compound; method; remark; Schottky barrier height for electrons [eV]
silver (110) (Fm-3m)/Ca₄As₂O (101) (I4/mmm); ML-r2SCAN+rVV10 with HSE06 band edges; this method failed a lab check; 0.87
Fm-3m Pt(100) on C2/c Bi2Se3O10(110); ML-r2SCAN+rVV10 with HSE06 band edges; this method failed a lab check; 1.94